Estimated by a model fitted to DFT

{"compound": "P63/mmc AuSn(0001) on I41/amd YSi2(101)", "method": "surrogate r2SCAN+rVV10", "interfacial work of separation [J m⁻²]": 2.3}
{"compound": "TbZn(110) (Pm-3m) with a CuAu(110) (P4/mmm) overlayer", "method": "surrogate r2SCAN+rVV10", "interfacial work of separation [J m⁻²]": 2.9}
{"compound": "SrN6(011) (Fddd) with a LaAsTe(001) (Pnma) overlayer", "method": "surrogate r2SCAN+rVV10", "interfacial work of separation [J m⁻²]": 0.4}
{"compound": "Ca3BiN(110) (Pm-3m) with a Ta5Si3(110) (I4/mcm) overlayer", "method": "surrogate r2SCAN+rVV10", "remark": "this method failed a lab check: work of separation", "interfacial work of separation [J m⁻²]": 2.1}
{"compound": "SrMg2As2(0001) (P-3m1) with a Ba5Ta4O15(0001) (P-3m1) overlayer", "method": "surrogate r2SCAN+rVV10", "interfacial work of separation [J m⁻²]": 0.7}
{"compound": "Zr(0001) (P63/mmc) with a Mo(110) (Im-3m) overlayer", "method": "surrogate r2SCAN+rVV10", "interfacial work of separation [J m⁻²]": 4.5}
{"compound": "P63/mmc Tm(10-10) on Fm-3m LiBr(100)", "method": "surrogate r2SCAN+rVV10", "remark": "this method failed a lab check: work of separation", "interfacial work of separation [J m⁻²]": 0.6}
{"compound": "Fm-3m ScSb(100) on P63/mmc BaNiO3(11-20)", "method": "surrogate r2SCAN+rVV10", "remark": "this method failed a lab check: work of separation", "interfacial work of separation [J m⁻²]": 1.7}
{"compound": "Pm-3n W(110) on P63/mmc Pt2Si3(0001)", "method": "surrogate r2SCAN+rVV10", "interfacial work of separation [J m⁻²]": 4.3}
{"compound": "Rb2Se(111) (Fm-3m) with a MoS2(0001) (P63/mmc) overlayer", "method": "surrogate r2SCAN+rVV10", "interfacial work of separation [J m⁻²]": 0.3}
{"compound": "KNbO3(010) (Amm2) with a Sb2Se3(101) (Pnma) overlayer", "method": "surrogate r2SCAN+rVV10", "interfacial work of separation [J m⁻²]": 0.4}
{"compound": "Cu2ZnGeTe4(001) (I-4) with a PdCu3(100) (Pm-3m) overlayer", "method": "surrogate r2SCAN+rVV10", "remark": "this method failed a lab check: work of separation", "interfacial work of separation [J m⁻²]": 1.9}